Surrogate-model predictions for real and hypothetical materials (not calculations)

orthorhombic cobalt(III) oxide hydroxide (CoO(OH)) in Pmn2₁, No. 31 was studied in ML-r2SCAN+U, where its electron mass (along c) equals 1.82 m_e.